crystal, space group, system, theory, result
CsZnBi, P4/nmm, -, ML-vdW-DF-cx, estimated energy band gap 0.00 eV
BTaO4, C2/c, "B migration by the vacancy mechanism, charge: 3, path: the easiest", ML-r2SCAN on a learned potential's paths, barrier height for migration 2.77 eV